Estimates from a network trained on simulations for materials that may not exist (not calculations):

| Crystal | Symmetry | Functional | T_vis of a 10 nm film [%] |
|---|---|---|---|
| Au5Ga2La | Immm | ML-r²SCAN | 29.5 |
| VMo5Cr4 | Cmc21 | ML-r²SCAN | 11.8 |
| Mg6Ni5Os6Ta3Zr3 | I-4m2 | ML-r²SCAN | 21.8 |
| Cr6NP2 | Cmm2 | ML-r²SCAN | 22.3 |
| Au4In3La | R-3m | ML-r²SCAN | 19.9 |
| AlCa2Mg3 | R-3m | ML-r²SCAN | 40.0 |
| In3La12Mg | P4/mmm | ML-r²SCAN | 22.2 |
| NbNi2Ti | P4/mmm | ML-r²SCAN | 27.8 |
| IrRh2Y3Zn3 | P-62m | ML-r²SCAN | 23.4 |
| BiCuIrSc | P3m1 | ML-r²SCAN | 23.6 |
| As4AuMg2Ni3 | P-4m2 | ML-r²SCAN | 37.9 |
| Mn2Si2Th | I4/mmm | ML-r²SCAN | 22.9 |